1. SrTaRh2 (P4/mmm): ML-r²SCAN lowest-energy plasmon 11.3 eV
2. V6CrAl2 (P-3m1): ML-r²SCAN lowest-energy plasmon 18.9 eV
3. Ti2CoPtSi4 (Amm2): ML-r²SCAN lowest-energy plasmon 20.2 eV
4. Ac5La5Sb8Br2 (Pmmn): ML-r2SCAN+rVV10 lowest-energy plasmon 7.1 eV
5. SiVRhAu (I-4m2): ML-r²SCAN lowest-energy plasmon 17.1 eV
6. V5S2 (C2/c): ML-r²SCAN lowest-energy plasmon 22.5 eV
7. PrCr8 (I4/mmm): ML-r²SCAN lowest-energy plasmon 12.5 eV
8. YFeRhSn2 (P4/nmm): ML-r²SCAN lowest-energy plasmon 14.4 eV
9. Al6Ga3Ag2Pd (Pnnm): ML-r²SCAN lowest-energy plasmon 14.6 eV
10. Zr2Si2Ge7Pt20 (P-3): ML-r²SCAN lowest-energy plasmon 18.4 eV
11. Au5Al3 (P4/mmm): ML-r²SCAN lowest-energy plasmon 13.7 eV
12. YSi2ZnGa (Imm2): ML-r²SCAN lowest-energy plasmon 15.3 eV
13. Sn2Mo15S19 (P6_3/m): ML-r²SCAN lowest-energy plasmon 21.8 eV
14. Mn2Ta2Pd (I4/mmm): ML-r²SCAN lowest-energy plasmon 17.0 eV
15. Sc3AuC (Imma): ML-r²SCAN lowest-energy plasmon 13.0 eV
16. UPd2B2C (R-3m): ML-r²SCAN lowest-energy plasmon 16.1 eV
17. Ba3La6Ga17Ge3Au9 (R-3m): ML-r²SCAN lowest-energy plasmon 12.5 eV
18. Ni2Pt3 (C2/m): ML-r²SCAN lowest-energy plasmon 23.1 eV
19. MgScGa2 (P4/mmm): ML-r²SCAN lowest-energy plasmon 14.1 eV
20. MgZrAg2 (P4/mmm): ML-r²SCAN lowest-energy plasmon 10.9 eV
21. Er8Mn7O24 (P-1): ML-r2SCAN+U lowest-energy plasmon 10.3 eV
22. ZnSeTe (R3m): ML-r2SCAN+rVV10 lowest-energy plasmon 11.7 eV
23. Mn24NbVRh6 (Pmmm): ML-r²SCAN lowest-energy plasmon 11.9 eV
24. DyTa6GeIrRu7 (R3m): ML-r²SCAN lowest-energy plasmon 17.0 eV
25. Nb3Cu4Zn (R-3m): ML-r²SCAN lowest-energy plasmon 16.0 eV
26. Ti3MoAl (Cmcm): ML-r²SCAN lowest-energy plasmon 18.0 eV
27. EuC10 (Im-3): ML-r²SCAN lowest-energy plasmon 14.4 eV
28. LaIrBRh (P4/nmm): ML-r²SCAN lowest-energy plasmon 13.0 eV
29. Ca2PtSi3Ga4 (Cmcm): ML-r²SCAN lowest-energy plasmon 14.7 eV
30. Cu2CSe3 (P1): ML-r²SCAN lowest-energy plasmon 17.6 eV
31. SrCu2Si2 (R32): ML-r²SCAN lowest-energy plasmon 14.2 eV
32. La3Co2Ni3Pd10Rh6 (R-3m): ML-r²SCAN lowest-energy plasmon 8.5 eV